Values estimated by a neural network for materials that may not exist (not calculations):

[ML-r2SCAN+rVV10] InP(110) (F-43m) with a PrMg(100) (Pm-3m) overlayer (remark: this method failed a lab check): work per unit area to separate the interface into two free surfaces = 2.32 J/m2
[ML-r2SCAN+rVV10] Cu(100) (Fm-3m) with a ZrSe3(001) (P21/m) overlayer (remark: this method failed a lab check): work per unit area to separate the interface into two free surfaces = 1.33 J/m2
[ML-r2SCAN+rVV10] Cmc21 MoP2(111) on P-3m1 CaCd2P2(0001) (remark: this method failed a lab check): work per unit area to separate the interface into two free surfaces = 1.13 J/m2
[ML-r2SCAN+rVV10] TiSi2(021) (Cmcm) with a Pt2B(0001) (P63/mmc) overlayer (remark: this method failed a lab check): work per unit area to separate the interface into two free surfaces = 3.73 J/m2
[ML-r2SCAN+rVV10] 6H SiC(10-10) with a ScPt(110) (Pm-3m) overlayer (remark: this method failed a lab check): work per unit area to separate the interface into two free surfaces = 3.48 J/m2
[ML-r2SCAN+rVV10] SrS2(001) (I4/mcm) with a Na2PtO2(011) (Immm) overlayer (remark: this method failed a lab check): work per unit area to separate the interface into two free surfaces = 0.47 J/m2
[ML-r2SCAN+rVV10] CdS(10-10) (P63mc) with a MgTe(10-10) (P63mc) overlayer (remark: this method failed a lab check): work per unit area to separate the interface into two free surfaces = 0.56 J/m2
[ML-r2SCAN+rVV10] P21/c ZnAs2(010) on Im-3m V(110) (remark: this method failed a lab check): work per unit area to separate the interface into two free surfaces = 2.80 J/m2
[ML-r2SCAN+rVV10] PdCu3(100) (Pm-3m) with a Pt3Ge2(100) (Pnma) overlayer (remark: this method failed a lab check): work per unit area to separate the interface into two free surfaces = 3.27 J/m2
[ML-r2SCAN+rVV10] CsF(100) (Fm-3m) with a SrF2(110) (Fm-3m) overlayer (remark: this method failed a lab check): work per unit area to separate the interface into two free surfaces = 0.56 J/m2
[ML-r2SCAN+rVV10] SrBi2Ta2O9(100) (Cmc21) with a TiAl3(001) (I4/mmm) overlayer (remark: this method failed a lab check): work per unit area to separate the interface into two free surfaces = 3.64 J/m2
[ML-r2SCAN+rVV10] NiSi(111) (Pnma) with a Cr(110) (Im-3m) overlayer (remark: this method failed a lab check): work per unit area to separate the interface into two free surfaces = 4.20 J/m2